Approximate values from a learned model for known or invented materials.

compound & space group & system & method & γ_surf [J/m²] \\
\hline
orthorhombic Mg2CoO4 & Imma, orthorhombic & (110) surface plane & ML-r2SCAN+U & 1.2 \\
cubic Tl2WO3(TeO3) & P213, cubic & (110) surface plane & ML-DFT (r2SCAN) & 0.3 \\
monoclinic CaFe3F12 & P21/c, monoclinic & (010) surface plane & ML-DFT (r2SCAN) & 0.4 \\
Hg2BeZn2Te5 & Cm & (111) surface & ML-DFT (r2SCAN) & 0.3 \\